Machine-learning estimates, not calculations

rutile GeO2, P on Ge's site next to Y on Ge's site by ML-estimated HSE06 => binding energy of the neutral pair 3.99 eV
α-quartz SiO2, As_O-Zr_Si complex by estimated HSE06 => binding energy for E_F pinned at the conduction band's bottom 0.18 eV
wurtzite AlN, Be_Al-P_Al complex by surrogate HSE06 => association energy for Be_Al(-1) + P_Al(0) → Be_Al–P_Al(-1) 0.28 eV
diamond (C), Be on C's site next to Pt on C's site by ML-predicted HSE06 => binding energy (attraction positive) for Be_C(-1) + Pt_C(+1) → Be_C–Pt_C(0) 5.66 eV
h-BN, complex of substitutional S on the N sublattice and a F_i interstitial by ML-predicted HSE06 => binding energy (positive if they attract) (S_N(+1) + F_i(-1) → S_N–F_i(0)) 1.91 eV
MgO [Fm-3m], Cl on O's site next to O on Mg's site by estimated HSE06 => complex binding energy, Cl_O(+1) + O_Mg(-4) → Cl_O–O_Mg(-3) 3.61 eV
zinc-blende SiGe [F-43m], substitutional P on the Ge sublattice beside F replacing a Ge atom, an ordered alloy by ML-predicted HSE06 => binding energy for E_F pinned at the valence band's top -0.21 eV
zinc-blende InP [F-43m], O on P's site next to a vacancy of P by surrogate HSE06 => pair binding energy at total charge 0 0.83 eV
fluorite CaF2, Ag_Ca substitution next to substitutional Zn on the Ca sublattice by estimated HSE06 => binding energy (positive if they attract) (Ag_Ca(+1) + Zn_Ca(+1) → Ag_Ca–Zn_Ca(+2)) 0.21 eV
m-ZrO2, substitutional strontium on the zirconium sublattice beside barium at a zirconium site by surrogate HSE06 => binding energy (positive if they attract) (Ba_Zr(-2) + Sr_Zr(-2) → Ba_Zr–Sr_Zr(-4)) -0.33 eV
hexagonal La2O3, Ca_La-N_O complex by ML-estimated HSE06 => binding energy associated with Ca_La(0) + N_O(+5) → Ca_La–N_O(+5) 1.32 eV
zinc-blende GaP [F-43m], As on Ga's site next to Cd on Ga's site by surrogate HSE06 => energy lowering upon pairing, As_Ga(+2) + Cd_Ga(-1) → As_Ga–Cd_Ga(+1) 0.75 eV